Estimates for ideal, clean interfaces

Pm-3m NbO(110) on Pbcn Mo2C(101) / ML-r²SCAN+rVV10 / interfacial work of separation: 3.52 J m-2
ScGe(010) on a Sn(100) substrate / ML-r²SCAN+rVV10 / interfacial work of separation: 1.53 J m-2
HfB2(10-11) on a MgSe2(110) substrate / ML-r²SCAN+rVV10 (remark: this method failed a lab check: work of separation) / interfacial work of separation: 2.08 J m-2
PtSi(101) on a CaCN2(01-12) substrate / ML-r²SCAN+rVV10 (remark: this method failed a lab check: work of separation) / interfacial work of separation: 0.85 J m-2
P6222 NbGe2(10-10) on Cmc21 Sr2Nb2O7(010) / ML-r²SCAN+rVV10 (remark: this method failed a lab check: work of separation) / interfacial work of separation: 1.08 J m-2
NbSe2(0001) on a Te4O9(0001) substrate / ML-r²SCAN+rVV10 (remark: this method failed a lab check: work of separation) / interfacial work of separation: 0.29 J m-2
P2/c MgWO4(010) on R-3m NaTlO2(10-14) / ML-r²SCAN+rVV10 / interfacial work of separation: 0.73 J m-2
Cmcm NiB(111) on Fm-3m YP(100) / ML-r²SCAN+rVV10 / interfacial work of separation: 1.66 J m-2
Pnma NiSi(001) on Pnma Pt3Ge2(100) / ML-r²SCAN+rVV10 / interfacial work of separation: 3.27 J m-2
P63/mcm Ti5Si3(10-10) on P42/mnm CrO2(110) / ML-r²SCAN+rVV10 / interfacial work of separation: 4.78 J m-2
P63/mmc Ta4AlC3(0001) on P63/mcm Hf5Ge3(10-10) / ML-r²SCAN+rVV10 / interfacial work of separation: 4.32 J m-2
HfSi(210) on a MgTi2O5(110) substrate / ML-r²SCAN+rVV10 (remark: this method failed a lab check: work of separation) / interfacial work of separation: 1.32 J m-2
P-31m CdAs2O6(10-10) on Pbam Pb3O4(100) / ML-r²SCAN+rVV10 / interfacial work of separation: 0.72 J m-2
LaRh2(111) on a FePt(100) substrate / ML-r²SCAN+rVV10 / interfacial work of separation: 3.12 J m-2
Cmcm NiB(010) on Pnma ZrGe(001) / ML-r²SCAN+rVV10 / interfacial work of separation: 2.21 J m-2
In(101)/matlockite-structured LaOBr(001) interface / ML-r²SCAN+rVV10 (remark: this method failed a lab check: a work of adhesion's change between two substrates) / interfacial work of separation: 0.25 J m-2
Cmcm ZrSi2(001) on P63/mmc Sr(0001) / ML-r²SCAN+rVV10 / interfacial work of separation: 1.62 J m-2
Ce(001)/SiC(10−10) (4H type) interface / ML-r²SCAN+rVV10 (remark: this method failed its lab check) / interfacial work of separation: 3.54 J m-2
CoAl(110)/Si-terminated W5Si3-structured W5Si3(110) interface / ML-r²SCAN+rVV10 (remark: this method has passed no lab check, and failed one on pairs that react) / interfacial work of separation: 3.51 J m-2
ScAl3(110) on a Pd3Sn(100) substrate / ML-r²SCAN+rVV10 / interfacial work of separation: 3.85 J m-2
InTe(110) on a monoclinic Ga2O3(100) substrate / ML-r²SCAN+rVV10 (remark: this method failed a lab check: work of separation) / interfacial work of separation: 0.43 J m-2
InP(110) on a Cu3TaTe4(110) substrate / ML-r²SCAN+rVV10 / interfacial work of separation: 0.74 J m-2
LaTe(100) on an Ag2MoO4(110) substrate / ML-r²SCAN+rVV10 (remark: this method failed a lab check: work of separation) / interfacial work of separation: 1.98 J m-2
FeGa3(111) on a BeO(10-10) substrate / ML-r²SCAN+rVV10 / interfacial work of separation: 0.81 J m-2
Ti5Si3(0001) on a PdCoO2(0001) substrate / ML-r²SCAN+rVV10 / interfacial work of separation: 5.68 J m-2
Pnnm PtGe2(101) on Pm-3m LuMg(110) / ML-r²SCAN+rVV10 / interfacial work of separation: 3.12 J m-2
Im-3m Cr(110) on Fm-3m TaC(100) / ML-r²SCAN+rVV10 / interfacial work of separation: 3.27 J m-2
Na(100) on a BaMoO4(001) substrate / ML-r²SCAN+rVV10 (remark: this method failed a lab check: work of separation) / interfacial work of separation: 0.4 J m-2
LaGa2(10-12) on a Ni3Si(111) substrate / ML-r²SCAN+rVV10 / interfacial work of separation: 2.58 J m-2
TiTc(110) on a RbLaS2(0001) substrate / ML-r²SCAN+rVV10 (remark: this method failed a lab check: work of separation) / interfacial work of separation: 0.3 J m-2
CuS(0001) on a ScAl3(111) substrate / ML-r²SCAN+rVV10 / interfacial work of separation: 1.93 J m-2
Pm-3n Nb3Pt(110) on Pnma Na2S5(001) / ML-r²SCAN+rVV10 (remark: this method failed a lab check: work of separation) / interfacial work of separation: 3.6 J m-2